Estimated by a model fitted to DFT

Pb (111)/Mo-terminated CuAl2-type Mo2B (001) by estimated r2SCAN+rVV10 (remark: this method has passed no lab check, and failed one on pairs that react) → interfacial work of separation 2.5 J/m2
MoSi2 (101) (I4/mmm) deposited on K (110) (Im-3m) by estimated r2SCAN+rVV10 → interfacial work of separation 1.2 J/m2
PdSb2 (110) (Pa-3) deposited on IrO2 (100) (P42/mnm) by estimated r2SCAN+rVV10 → interfacial work of separation 1.9 J/m2
Ta (110)/B-terminated aluminium diboride-type TiB2 (0001) by estimated r2SCAN+rVV10 (remark: this method has passed no lab check, and failed one on pairs that react) → interfacial work of separation 7.4 J/m2
BaMoO3 (100) (Pm-3m) deposited on CoSi (100) (P213) by estimated r2SCAN+rVV10 → interfacial work of separation 1.9 J/m2
Pt (110) (Fm-3m) deposited on Ag2SO4 (011) (Fddd) by estimated r2SCAN+rVV10 (remark: this method failed a lab check: work of separation) → interfacial work of separation 1.7 J/m2
CuAlTe2 (110) (I-42d) deposited on ZnIn2Te4 (100) (I-4) by estimated r2SCAN+rVV10 → interfacial work of separation 0.2 J/m2
P-3m1 BaMg2As2(10-11) on P-3m1 Hf2N2S(01-11) by estimated r2SCAN+rVV10 → interfacial work of separation 0.8 J/m2
Ama2 Sr2GeSe4(100) on Pm-3m Rb3AuO(110) by estimated r2SCAN+rVV10 → interfacial work of separation 0.9 J/m2
Hf2Si (001) (I4/mcm) deposited on ScB2 (10-11) (P6/mmm) by estimated r2SCAN+rVV10 → interfacial work of separation 4.1 J/m2
PtSb (10-10) (P63/mmc) deposited on ScS (100) (Fm-3m) by estimated r2SCAN+rVV10 → interfacial work of separation 1.1 J/m2
MoO2 (100) (P42/mnm) deposited on MgCl2 (0001) (P-3m1) by estimated r2SCAN+rVV10 (remark: this method failed a lab check: work of separation) → interfacial work of separation 0.1 J/m2
GeO2 (100) (P42/mnm) deposited on Ta2O5 (110) (C2/c) by estimated r2SCAN+rVV10 → interfacial work of separation 0.4 J/m2
I-43m Pd16S7(110) on Im-3 CoSb3(110) by estimated r2SCAN+rVV10 (remark: this method failed a lab check: work of separation) → interfacial work of separation 2.6 J/m2
VNi3 (101) (I4/mmm) deposited on V2C (010) (Pbcn) by estimated r2SCAN+rVV10 → interfacial work of separation 5.7 J/m2
Pd3Te2 (010) (Cmcm) deposited on FeCo (110) (Pm-3m) by estimated r2SCAN+rVV10 → interfacial work of separation 2.8 J/m2